an ML model of the study of adsorption in HSE06 (starting from r²SCAN's structures) predicts that a (012)-oriented SmScO3 surface [Pnma, #62] has an adsorption energy E_ads of H at the HSE06 level of 0.62 eV. an ML model of a learned potential gives amorphous 49.3Al2O3-50.7MgO (mol%) a mass density (ρ) of 2.87 g/cm³. ML-r2SCAN gives V_S[0] in Sc6Sn5Au4S20 [P41, #76] (S-rich) a formation energy of 1.00 eV. ML-r²SCAN+rVV10 predicts that an AlPO4(0001)/SnO2(100) junction (remark: this method failed a lab check) has an interface separation energy of 1.33 J m⁻². ML-DD-r²SCANH with spin-orbit coupling gives Al16GeTe3O32 [P-4m2] a predicted bandgap energy of 5.23 eV. ML-r2SCAN gives IrGa on Si(111), with segregated Hf an interface energy of -0.37 J m⁻². an ML model of the study of a defect (r²SCAN+rVV10, against HSE06's band edges) gives S_Cl in HfW3Cl10 [C2/m, #12] (remark: further charges may be stable) an energy of formation of the defect with the Fermi energy at the gap centre, in the growth limit that favours it of 0.47 eV. ML-r2SCAN predicts that Na2CdBr4 [Cmmm, #65] has an optical dielectric constant calculated with r2SCAN of 3.02. ML-r²SCAN with HSE06 band edges gives N on O's site in ScVO4 [I41/amd] (in the growth that favours it most) (remark: further charges may be stable) a formation energy (E_F = E_g/2) of 3.45 eV. ML-HSEsol predicts that Ag16Be7SnGeSi7Te32 [P-42m, #111] has a predicted bandgap energy of 0.45 eV. ML-r²SCAN with HSE06 band edges gives Mg2Au on ZnO(0001) (remark: this method failed a lab check) an n-SBH of -0.51 eV. ML-HSE06 predicts that AuSeS [Pca21] has a predicted bandgap energy of 0.51 eV. ML-r²SCAN+rVV10 predicts that the interface between V(110) and TaN-ended Ta2N(11−21) (ε-Fe2N structure) (remark: this method failed a lab check) has a work of interfacial separation per unit area of 4.72 J m⁻². ML-r²SCAN+rVV10 predicts that amorphous 48.6P2O5-21.5Bi2O3-16.8La2O3-13.1TeO2 (mol%) (remark: a learned potential made the glass) has a formation energy per atom (E_form) of -2.39 eV/atom. an ML model of the study of a defect (r²SCAN, against HSE06's band edges) gives As_S in CdZnS2 [P-4m2, #115] (remark: further charges may be stable) an energy of formation of the defect with the Fermi energy at the gap centre, in the growth limit that favours it of 1.12 eV. ML-r²SCAN+rVV10 with HSE06 band edges gives Fm-3m Ir(100) on F-43m AlSb(100), fit 2 (remark: this method failed a lab check) an n-SBH of 1.32 eV. ML-r2SCAN predicts that Sr2CoH6 [Fm-3m, #225] has an E_form of -0.56 eV/atom. ML-r²SCAN+rVV10 predicts that Ba4SnI4 [C2/m, #12] has a bulk modulus of 16.5 GPa. ML-HSE06 predicts that FrRbTeO4 [I-4, #82] has a predicted bandgap energy of 4.66 eV. ML-r2SCAN predicts that Zr16Ga3Cu4Pt [P1, #1] has an E_form of -0.32 eV/atom. ML-r2SCAN predicts that Na3Ir(CO2)6 [P21, #4] has an electron effective mass m* of 12.3 m_e. ML-r2SCAN gives YCuW2O8 [P-1, #2] a static k value of 16.6. ML-r2SCAN predicts that K2TeO4 [I-42m, #121] has a bulk modulus of 25.9 GPa. ML-HSE06 gives amorphous Ge32Sb19S49 (remark: a learned potential made the glass) a predicted energy gap excluding band tails of 1.92 eV. ML-r2SCAN predicts that Sr2HgTiV2O10 [P-1, #2] (at 300 K) has an isotope-pure lattice thermal conductivity (LTC) of 1.60 W/m-K. ML-r²SCAN+U+rVV10 predicts that a (10-1)-oriented Fe(BrO3)2 surface [P21, #4] has a surface energy of 0.35 J m⁻². ML-r²SCAN+rVV10 gives Si2SFe [Pm] an elastic shear modulus of 87 GPa. ML-r2SCAN gives La2SnTeO8 [Cmmm, #65] (at 300 K) an isotope-pure lattice thermal conductivity (LTC) of 7.6 W/m-K. ML-r2SCAN predicts that amorphous Hf85La15 oxynitride with 59% N (remark: a learned potential made the glass) has a static dielectric constant ε_0 of 25.6. ML-HSE06 with spin–orbit coupling predicts that Si0.8125Ge0.1875/InP on InP(001) (remark: this method failed a lab check) has an E_v(Si0.8125Ge0.1875) - E_v(InP) of 0.55 eV. ML-r²SCAN+rVV10 gives As and Pt on each other's sites in BaPtAs [P213] (charge: 0) a swap energy ΔE_swap for two nearby atoms of 1.96 eV. ML-r2SCAN gives V_S[0] in LiCdFeS3 [C2221, #20] (S-rich) a formation energy of 2.66 eV.